According to ML-r2SCAN, amorphous SiO2/HfO2 with an oxide layer of 50% B and 50% Ti, at 10.9×10¹⁴ cations/cm² (remark: a learned potential made the glass; this method failed a lab check; the HfO2 is largely crystalline) has a V<sub>th</sub> shift of -0.112 V. At the ML-r2SCAN level, an amorphous SiO<sub>2</sub>/HfO<sub>2</sub> gate stack with 75% Mo–25% In oxide dipole layer (remark: a learned potential made the glass; this method failed a lab check; the HfO2 is largely crystalline) shows a V<sub>th</sub> shift of -0.233 V. At the ML-r2SCAN level, SiO<sub>2</sub>/HfO<sub>2</sub> (amorphous, oxide dipole layer with Ga/La = 50/50, Ga + La dose: 3.6×10¹⁴ atoms/cm²) (remark: a learned potential made the glass; this method failed a lab check; the HfO2 is largely crystalline) shows a V<sub>th</sub> shift of -0.357 V. According to ML-r2SCAN, amorphous SiO2/HfO2 with an oxide layer of 75% B and 25% W (remark: a learned potential made the glass; this method failed a lab check; the HfO2 is largely crystalline) has a V<sub>th</sub> shift of -0.197 V. According to ML-r2SCAN, an amorphous SiO<sub>2</sub>/HfO<sub>2</sub> gate stack with 75% Ga–25% Ti oxide dipole layer (remark: a learned potential made the glass; this method failed a lab check; the HfO2 is largely crystalline) has a V<sub>th</sub> shift of 0.108 V. According to ML-r2SCAN, an amorphous SiO<sub>2</sub>/HfO<sub>2</sub> gate stack with 75% Pr–25% Nb oxide dipole layer (remark: a learned potential made the glass; this method failed a lab check; the HfO2 is largely crystalline) has a V<sub>th</sub> shift of -0.463 V. At the ML-r2SCAN level, amorphous SiO2/HfO2 with an oxide layer of 75% Pb and 25% La (remark: a learned potential made the glass; this method failed a lab check; the HfO2 is largely crystalline) shows a V<sub>th</sub> shift of -0.849 V. According to ML-r2SCAN, amorphous SiO2/HfO2 with an oxide layer of 50% Sc and 50% La (remark: a learned potential made the glass; this method failed a lab check; the HfO2 is largely crystalline) has a V<sub>th</sub> shift of -0.414 V. According to ML-r2SCAN, an amorphous SiO<sub>2</sub>/HfO<sub>2</sub> gate stack with 75% Nb–25% In oxide dipole layer (remark: a learned potential made the glass; this method failed a lab check; the HfO2 is largely crystalline) has a V<sub>th</sub> shift of -0.177 V. According to ML-r2SCAN, an amorphous SiO<sub>2</sub>/HfO<sub>2</sub> gate stack with 75% Li–25% Ga oxide dipole layer (remark: a learned potential made the glass; this method failed a lab check; the HfO2 is largely crystalline) has a V<sub>th</sub> shift of -0.702 V. According to ML-r2SCAN, amorphous SiO2/HfO2 with an oxide layer of 50% Dy and 50% Mo (remark: a learned potential made the glass; this method failed a lab check; the HfO2 is largely crystalline) has a V<sub>th</sub> shift of -0.237 V. At the ML-r2SCAN level, an amorphous SiO<sub>2</sub>/HfO<sub>2</sub> gate stack with 50% Pb–50% Sc oxide dipole layer (remark: a learned potential made the glass; this method failed a lab check; the HfO2 is largely crystalline) shows a V<sub>th</sub> shift of -0.571 V. At the ML-r2SCAN level, an amorphous SiO<sub>2</sub>/HfO<sub>2</sub> gate stack with 75% Tb–25% Sn oxide dipole layer (remark: a learned potential made the glass; this method failed a lab check; the HfO2 is largely crystalline) shows a V<sub>th</sub> shift of -0.333 V. According to ML-r2SCAN, amorphous SiO2/HfO2 with an oxide layer of 75% Nb and 25% P (remark: a learned potential made the glass; this method failed a lab check; the HfO2 is largely crystalline) has a V<sub>th</sub> shift of -0.325 V. According to ML-r2SCAN, amorphous SiO2/HfO2 with an oxide layer of 75% Li and 25% Ti (remark: a learned potential made the glass; this method failed a lab check; the HfO2 is largely crystalline) has a V<sub>th</sub> shift of -0.780 V. According to ML-r2SCAN, amorphous SiO2/HfO2 with an oxide layer of Hf, at 3.6×10¹⁴ cations/cm² (remark: a learned potential made the glass; this method failed a lab check; the HfO2 is largely crystalline) has a V<sub>th</sub> shift of -0.171 V. At the ML-r2SCAN level, amorphous SiO2/HfO2 with an oxide layer of 75% Ca and 25% Sm (remark: a learned potential made the glass; this method failed a lab check; the HfO2 is largely crystalline) shows a V<sub>th</sub> shift of -0.793 V. According to ML-r2SCAN, an amorphous SiO<sub>2</sub>/HfO<sub>2</sub> gate stack with 50% In–50% U oxide dipole layer (remark: a learned potential made the glass; this method failed a lab check; the HfO2 is largely crystalline) has a V<sub>th</sub> shift of -0.130 V. At the ML-r2SCAN level, an amorphous SiO<sub>2</sub>/HfO<sub>2</sub> gate stack with 75% Ga–25% Ce oxide dipole layer (remark: a learned potential made the glass; this method failed a lab check; the HfO2 is largely crystalline) shows a V<sub>th</sub> shift of -0.109 V. At the ML-r2SCAN level, amorphous SiO2/HfO2 with an oxide layer of 75% Be and 25% Mg (remark: a learned potential made the glass; this method failed a lab check; the HfO2 is largely crystalline) shows a V<sub>th</sub> shift of -0.029 V. At the ML-r2SCAN level, an amorphous SiO<sub>2</sub>/HfO<sub>2</sub> gate stack with 75% Ti–25% Ca oxide dipole layer (remark: a learned potential made the glass; this method failed a lab check; the HfO2 is largely crystalline) shows a V<sub>th</sub> shift of -0.266 V. At the ML-r2SCAN level, an amorphous SiO<sub>2</sub>/HfO<sub>2</sub> gate stack with 75% V–25% Ga oxide dipole layer (remark: a learned potential made the glass; this method failed a lab check; the HfO2 is largely crystalline) shows a V<sub>th</sub> shift of -0.105 V. At the ML-r2SCAN level, an amorphous SiO<sub>2</sub>/HfO<sub>2</sub> gate stack with 75% Pa–25% Mg oxide dipole layer (remark: a learned potential made the glass; this method failed a lab check; the HfO2 is largely crystalline) shows a V<sub>th</sub> shift of -0.195 V. At the ML-r2SCAN level, an amorphous SiO<sub>2</sub>/HfO<sub>2</sub> gate stack with 50% Al–50% Tm oxide dipole layer (remark: a learned potential made the glass; this method failed a lab check; the HfO2 is largely crystalline) shows a V<sub>th</sub> shift of -0.090 V.